Surrogate-model predictions

crystal	theory	remark	result
B2 HoRh(111) covered by tetragonal Cr5B3(101)	ML-estimated r2SCAN+rVV10	-	work of separation per unit area 4.32 J/m2
bcc V(110) covered by orthorhombic CuTe(001)	ML-estimated r2SCAN+rVV10	-	work of separation per unit area 2.26 J/m2
cubic MgPd(111) covered by hexagonal Re(10-10)	ML-estimated r2SCAN+rVV10	-	work of separation per unit area 3.29 J/m2
CsCl-type YbIn(111) covered by TaN(11-20) (P-62m)	ML-estimated r2SCAN+rVV10	-	work of separation per unit area 2.08 J/m2
ferroelectric orthorhombic HfO2(210) covered by hexagonal Ti(0001)	ML-estimated r2SCAN+rVV10	this method failed a lab check: work of separation	work of separation per unit area 2.53 J/m2
tetragonal TaO2(100) covered by hexagonal Hf3Al3C5(0001)	ML-estimated r2SCAN+rVV10	-	work of separation per unit area 2.67 J/m2
Imm2 Cu2GeTe3(010) on Fm-3m BaF2(111)	ML-estimated r2SCAN+rVV10	this method failed a lab check: work of separation	work of separation per unit area 0.25 J/m2
cubic HfRu(111) covered by cubic Ir(110)	ML-estimated r2SCAN+rVV10	-	work of separation per unit area 5.91 J/m2
Cmcm TaB(001) on Pm-3m MgPd(110)	ML-estimated r2SCAN+rVV10	-	work of separation per unit area 3.35 J/m2
tetragonal Ir3Si(101) covered by hexagonal Dy(0001)	ML-estimated r2SCAN+rVV10	-	work of separation per unit area 4.71 J/m2
tetragonal CdSnP2(110) covered by cubic SrTl(110)	ML-estimated r2SCAN+rVV10	this method failed a lab check: work of separation	work of separation per unit area 1.53 J/m2
trigonal TiTe2(0001) covered by bcc W(111)	ML-estimated r2SCAN+rVV10	-	work of separation per unit area 1.9 J/m2
cubic YB12(111) covered by cubic PrB6(111)	ML-estimated r2SCAN+rVV10	-	work of separation per unit area 3.09 J/m2
TiAl(101) on CaSnO3(001) (orthorhombic perovskite structure)	ML-estimated r2SCAN+rVV10	this method failed a lab check: a work of adhesion's change between two substrates	interface separation energy 3.47 J/m2
R-3m PtCoO2(0001) on Fddd TiGe2(111)	ML-estimated r2SCAN+rVV10	-	work of separation per unit area 4.65 J/m2
tetragonal YSi2(103) covered by cubic LaH2(110)	ML-estimated r2SCAN+rVV10	-	work of separation per unit area 1.32 J/m2